Estimates, from a fitted model

For each compound: ML-estimated specific resistance [microhm-centimetres]; ML-estimated formation enthalpy [eV/atom]; ML-estimated Debye temperature [K]
AsAu3 is 39.5 0.07 149
orthorhombic Co0.95W0.05HoSn (Pnma) is 258 -0.56 282
CsCo2As2 is 100 -0.41 247
PrV2Si2 is 76 -0.63 415
HoB2Pt2C is 92 -0.63 336
cubic Ir0.9506Rh0.0194Te2 (Pa-3) is 146 -0.33 239
hexagonal NiCdSi (P-62m) is 23.9 -0.25 343
CeGe2Rh2 is 69 -0.9 300